Estimated by a model fitted to DFT

corundum Al2O3, vacancy-mediated Cu diffusion on the Al sublattice, net charge -5 by ML-predicted DFT-HSE06 => migration barrier 2.24 eV
3C-SiC [F-43m], Ga on C's site next to O on C's site by surrogate DFT-HSE06 (remark: shallow levels aren't counted) => transition level above valence band (+1/0) 2.18 eV